Estimates from a network trained on simulations for possibly hypothetical materials

We ran ML-r2SCAN+U on Sr3Al2MoO9 (C2/m) and found that its effective mass of holes is 1.80 m_e.

We ran ML-r²SCAN on BaS₃O₁₀ (P2₁/c) and found that its effective mass of holes is 20.4 m_e.

We ran ML-r2SCAN+rVV10 on Na₂Rb₂NpTe₄ (C2/m) and found that its effective mass of holes is 1.92 m_e.

We ran ML-r2SCAN+rVV10 on CsScP₂Se₇ (C2) and found that its effective mass of holes is 1.52 m_e.

When Ta₂Mn₄Cr₂Ni₅O₁₈ (R32) is calculated with ML-r2SCAN+U, the effective mass of holes is 7.1 m_e.

We ran ML-r2SCAN+rVV10 on Cs₄SrBr₆ (R-3c) and found that its effective mass of holes is 9.2 m_e.

We ran ML-r²SCAN on Rb₄Hf₅O₁₂ (P-3m1) and found that its effective mass of holes is 2.57 m_e.

We ran ML-r²SCAN on CaTiIrO₆ (P-31c) and found that its effective mass of holes is 4.9 m_e.

When Cs2TlHf3O12 (C2/m) is calculated with ML-r²SCAN, the effective mass of holes is 4.1 m_e.

We ran ML-r²SCAN on Cs₂Ce(AlO₃)₂ (R-3m) and found that its effective mass of holes is 2.98 m_e.

We ran ML-r²SCAN on Ba₆Y₂LuGa₃O₂₅ (P-1) and found that its effective mass of holes is 5.6 m_e.

We ran ML-r2SCAN+rVV10 on Li₄TbP₉Se₂₀ (P2₁) and found that its effective mass of holes is 2.46 m_e.

When bismuth trifluoride (BiF₃) (Pnma) is calculated with ML-r²SCAN, the effective mass of holes is 3.3 m_e.

When Gd(SO₄)(OH) (P2₁/c) is calculated with ML-r²SCAN, the effective mass of holes is 7.2 m_e.

When KScIn₂F₆ (Fm-3m) is calculated with ML-r²SCAN, the effective mass of holes is 2.78 m_e.

We ran ML-r²SCAN on glaserite-type K₃TmV₂O₈ and found that its effective mass of holes is 4.0 m_e.

We ran ML-r2SCAN+rVV10 on Rb₃Ca₂NpS₆ (C2/m) and found that its effective mass of holes is 9.8 m_e.

We ran ML-r2SCAN+rVV10 on CsAuSnTe₃ (C2/m) and found that its effective mass of holes is 0.76 m_e.

We ran ML-r²SCAN on CuInF₅ (Immm) and found that its effective mass of holes is 6.1 m_e.

When Cs3K3Gd2F12 (P-1) is calculated with ML-r²SCAN, the effective mass of holes is 42 m_e.

We ran ML-r²SCAN on CdGa₃₀P₃₀S (R3) and found that its effective mass of holes is 0.58 m_e.

We ran ML-r2SCAN+rVV10 on KPr₂AgS₄ (Cmcm) and found that its effective mass of holes is 1.05 m_e.

We ran ML-r2SCAN+rVV10 on Cs2K4Ba2Sr3Cu4O12 (R-3m) and found that its effective mass of holes is 6.0 m_e.

When La3BO6 (Cmc21) is calculated with ML-r²SCAN, the effective mass of holes is 2.80 m_e.

When HfZr₂TiO₈ (P-1) is calculated with ML-r²SCAN, the effective mass of holes is 2.27 m_e.

We ran ML-r2SCAN+rVV10 on KTmS₂ (P4₁) and found that its effective mass of holes is 1.01 m_e.

We ran ML-r²SCAN on HgZn₃S₄ (I-42m) and found that its effective mass of holes is 0.84 m_e.

When Zn₃(BO₃)F₃ (Pmmm) is calculated with ML-r²SCAN, the effective mass of holes is 1.91 m_e.

We ran ML-r²SCAN on Na7MgAgH10 (I4cm) and found that its effective mass of holes is 1.51 m_e.

When C₅O₁₀Ag₂N₄Sn₂ (P2/c) is calculated with ML-r2SCAN+rVV10, the effective mass of holes is 4.5 m_e.

We ran ML-r²SCAN on cesium chlorochromate (CsCrO₃Cl) (Pnma) and found that its effective mass of holes is 11.0 m_e.

We ran ML-r2SCAN+rVV10 on Sn3As2Se6 (P-3) and found that its effective mass of holes is 0.297 m_e.